Throughout this document, values are a machine-learned model's estimates of what the named functional would produce, not calculations or measurements. Some random noise has been added.

When an extra copper atom between lattice sites at an interface site in the ZrRh₃/silicon (001) stack (remark: an idealized interface) is treated with ML-estimated r2SCAN, the interface segregation energy is -1.17 eV.
If ML-estimated r2SCAN is used for a single silver interstitial at the SiGe (001) face beneath a layer of Hf₅Ge₃ (remark: an idealized interface), the resulting segregation energy (final minus initial energy as the dopant leaves the semiconductor interior for the best interface site) is about -2.3 eV.
At the ML-estimated r2SCAN level, the bulk-to-interface segregation energy for a substitutional nitrogen atom at the buried interface of Pt₇Cu (relaxed from COD 9017665)-covered silicon (110) (remark: an idealized interface) is -3.4 eV.
Method: ML-estimated r2SCAN; property: interface segregation energy (referenced to the dopant inside the semiconductor, negative if the best interface site attracts it); structure: one chlorine atom in an interstitial position at the buried interface of lithium-covered SiGe (110) (remark: an idealized interface); value: about -5.20 eV.
Using ML-estimated r2SCAN, we find that the dopant segregation energy (positive if the dopant prefers the semiconductor interior to every interface site) for one niobium atom in an interstitial position at the boundary between germanium (001) and a film of AuZn (remark: an idealized interface) is -2.34 eV.
The ML-estimated r2SCAN best-site segregation energy for iron at an interstitial site where platinum digermanide (CaCl2 type) meets germanium (111) (remark: an idealized interface) is about -2.2 eV.
For an interface between tin and germanium (111) containing substitutional selenium on the Ge site (remark: an idealized interface), ML-estimated r2SCAN gives the interface segregation energy as -2.36 eV.
With ML-estimated r2SCAN, the dopant segregation energy for an extra copper atom between lattice sites at the interface between ScAg and silicon (110) (remark: an idealized interface) is -1.8 eV.
Our ML-estimated r2SCAN estimate of the best-site segregation energy for bismuth at a site normally held by Si at the interface of silicon (001) with an overlayer of PdSn₃ (remark: an idealized interface) is about -1.7 eV.
Within ML-estimated r2SCAN, the segregation energy (negative when the best interface site is more stable than a site inside the semiconductor) for the cobalt disilicide/germanium (110) heterointerface hosting the sodium interstitial (remark: an idealized interface) comes to -0.79 eV.
The table lists the ML-estimated r2SCAN segregation energy (negative when the best interface site is more stable than a site inside the semiconductor) for substitutional indium on the Si site sitting between the PtSn₂ (relaxed from COD 1539835) film and the silicon (001) surface (remark: an idealized interface) as -2.2 eV.
Our ML-estimated r2SCAN estimate of the segregation energy (energy change on moving the dopant from inside the semiconductor to its most stable interface site) for substitutional tellurium at the Pt₂Ga₃/germanium (001) interface (remark: an idealized interface) is -2.2 eV.
If ML-estimated r2SCAN is used for the cadmium (hcp)/SiGe (110) heterointerface hosting fluorine at an interstitial site (remark: an idealized interface), the resulting bulk-to-interface segregation energy is -0.99 eV.
For the solute segregation energy (energy with the dopant at its preferred interface site less that with it in the semiconductor) of an extra iron atom between lattice sites where yttrium monosilicide meets SiGe (001) (remark: an idealized interface), ML-estimated r2SCAN yields -2.4 eV.
This section concerns a single palladium interstitial at the buried interface of molybdenum-covered silicon (111) (remark: an idealized interface), whose interface segregation energy (referenced to the dopant inside the semiconductor, negative if the best interface site attracts it) in ML-estimated r2SCAN is -2.2 eV.
Density functional theory with ML-estimated r2SCAN puts the segregation energy (final minus initial energy as the dopant leaves the semiconductor interior for the best interface site) for magnesium on silicon (110) with an interstitial platinum atom at the interface (remark: an idealized interface) at -3.6 eV.
